Neural-network predictions for materials that may not exist (not calculations).

Co₅₁Ni₂₀Ti₁₆B₁₃ amorphous alloy (at.%); ML-DFT (r2SCAN) (remark: a learned potential made the glass); density ρ 7.78 g/cm^3